These notes report only estimates from a machine-learned model of what the named methods would give, not calculations or measurements. Some random noise has been added.

Going by ML-predicted hybrid DFT (HSE06), the complex binding energy for neutral defects (positive if bound) for the complex formed by Zn in an interstitial position and Na in an interstitial position in anatase TiO2 (I41/amd) should be 0.58 eV.
For Ta-terminated ε-TaN-structured TaN(0001) coated with Ni(001), with hydrogen at a dose of 3.2e14 cm^-2 at the boundary (remark: this method has passed no lab check, and failed one on pairs that react), the relaxed work of separation (cost per unit area of detaching the film, with the impurity on the more favourable face) expected from ML-predicted r2SCAN+rVV10 is about 4.71 J m⁻².
Here the trap binding energy (last interstitial only, all species neutral, positive if trapped) for the molybdenum interstitial added to the P3V cluster in diamond-cubic germanium is given by ML-predicted hybrid DFT (HSE06) as 3.7 eV.
The ML-predicted hybrid DFT (HSE06) value of the E<sub>b</sub> for neutral defects (positive means attraction) for a defect pair of a Re-for-Si substitution and a Ru-for-Si substitution in zinc-blende Si<sub>0.5</sub>Ge<sub>0.5</sub> (F-43m, chemically ordered alloy) is 0.4 eV.
Next is Mg(0001)/TiB(101) with 0.15 ML of oxygen between film and substrate (remark: not checked against measurements), where ML-predicted DFT (r2SCAN) puts the relaxed film-substrate work of separation at 2.1 J m⁻².
ML-predicted DFT (r2SCAN) interfacial work of separation (both surfaces relaxed, impurity retained by the one that binds it more strongly) for Cu(111)/ZrN(110) with 1.7 atoms/nm² of boron between film and substrate (remark: not checked against measurements): 2.58 J m⁻².
In ML-predicted DFT (r2SCAN), the dopant segregation energy (best interface site relative to the semiconductor interior, negative if the interface is preferred) associated with substitutional germanium at the plane of contact between NbGe2 (CrSi2 type) and Si(111) (remark: an idealized interface) is about -0.1 eV.
Turning to the Mo–As complex (Mo<sub>i</sub>–As<sub>O</sub>) in θ-Al<sub>2</sub>O<sub>3</sub>, the ML-predicted hybrid DFT (HSE06) complex binding energy for neutral pair from neutral constituents (energy cost of separating the pair) amounts to 4.7 eV.
According to ML-predicted hybrid DFT (HSE06), the binding energy (positive if they attract) (between neutral defects) for substitutional B on the Si site adjacent to substitutional N on the Ge site in zinc-blende SiGe (F-43m, #216, modeled as an ordered alloy) equals 1.1 eV.
The ML-predicted hybrid DFT (HSE06) prediction for the complex binding energy (neutral pair from neutral constituents, energy cost of separating the pair) of a pair made of Ge-site W and Si-site As in zinc blende Si0.5Ge0.5 (long-range-ordered alloy) is about 1.8 eV.
The ML-predicted r2SCAN+rVV10 functional places the relaxed work of adhesion for the interface between Ni(001) and bixbyite-structured In2O3(110) containing 6.9 chromium atoms per square nanometre (remark: this method failed a lab check: a work of adhesion's change between two substrates) at about 3.2 J m⁻².
Checked the ML-predicted DFT (r2SCAN) best-site segregation energy for aluminum on the Si sublattice sitting between the Er (hcp) film and the SiGe(001) surface (remark: an idealized interface) and got -0.8 eV.
In the ML-predicted hybrid DFT (HSE06) description of a complex of substitutional Ga on the Ti site and substitutional Te on the O site (GaTi–TeO) in rutile (TiO2), the complex binding energy (neutral pair from neutral constituents, positive if bound) is about 1.23 eV.
Result for the TiAl(101)/BeAl2O4(101) interface with 3.5 chlorine atoms per square nanometre (remark: not checked against measurements), ML-predicted DFT (r2SCAN) level, work of separation after relaxation: about 0.2 J m⁻².
For the Au(111)-on-BeO(11-20) interface carrying 2.0e14 chlorine atoms per square centimetre (remark: not checked against measurements), the relaxed interfacial work of separation expected from ML-predicted DFT (r2SCAN) is about 0.07 J m⁻².
